Rough figures, taken from calculations and perturbed at random.

Q: What is the approximate hybrid DFT (HSE06) binding energy (positive if they attract) (between neutral defects) for Si on In's site next to Zr on In's site in bixbyite In2O3 (Ia-3)? A: 0.3 eV.
Approximate hybrid DFT (HSE06) predicts the transition level below conduction band (-1/-3) for a complex of Mg replacing Si and a F interstitial in 4H-SiC to be 1.07 eV.
Question: For the arsenic dopant occupying germanium site 4 in atomic plane 3, surrounded by 1 Ti, 1 Ge and 3 Si atoms, in sample 4 of the interface between Si0.5Ge0.5 and amorphous Ti0.33(Si,Ge)0.67, what is the segregation energy from the bulk in approximate HSE06 + SOC? Answer: about -0.54 eV.
Method: approximate r2SCAN+rVV10 with HSE06 band edges; property: valence offset (film less substrate); structure: tetragonal InGaSb2(100) [zincblende (110)] grown on cubic Xe(100); value: about 3.56 eV.
The approximate dielectric-dependent hybrid + SOC hole barrier from the first layer into the second for the junction between SrZrO3 and SrHfO3, (001) orientation, at the in-plane lattice constant of SrHfO3 is 0.13 eV.
The short answer is that the approximate DFT (r2SCAN) segregation energy (from the interior of Ge) for Si0.5Ge0.5 on Ge(001) with a substitutional Mg impurity (Ge or Si site) at the interface (1.55×10¹⁴ per cm²) (remark: the alloy is an ordered stand-in) is about -0.02 eV.
With approximate DFT (r2SCAN), the upper bound on the migration barrier (within the (1 0 0) plane) for Cu_i diffusion in Si2N2O (Cmc21, No. 36, orthorhombic, neutral, unpaired electrons: 1) is 2.7 eV.
The table lists the approximate hybrid DFT (HSE06) conduction band offset (Si0.5Ge0.5 less Si) for the interface of Si0.5Ge0.5 grown on (001) silicon (remark: the alloy is an ordered stand-in) as 0.2 eV.
System: Au on Si's site next to Se on Si's site in diamond cubic Si (Fd-3m); functional: approximate hybrid DFT (HSE06); transition level below conduction band (+2/+1): about 1.07 eV.
In this work, the migration barrier (along [0 0 1]) for Mn_i diffusion in Si2N2O (Cmc21, No. 36, orthorhombic, +2 charge state, unpaired electrons: 5) at the approximate hybrid DFT (HSE06) level is about 0.97 eV.
Going by approximate r2SCAN with HSE06 band edges, the hole barrier for a V5Si3 contact to Si(110) (remark: this method failed its lab check) should be about 0.0 eV.
In the approximate hybrid DFT (HSE06) description of a complex of Cl replacing S and a H interstitial in cubic ZnS, the binding energy (positive if they attract) (between neutral defects) is about 2.31 eV.
Going by approximate DFT (r2SCAN), the migration barrier (along [0 0 1]) for La_i diffusion in HfO2 (Pca21, No. 29, polar orthorhombic, +3 charge state) (remark: In r2SCAN a form with the displaced host atom further from the guest, or the host further rearranged, lies up to 0.3 eV below the lowest compact form; The r2SCAN search in 96 sites also met a path whose top is at only about 2.9 eV) should be 3.21 eV.
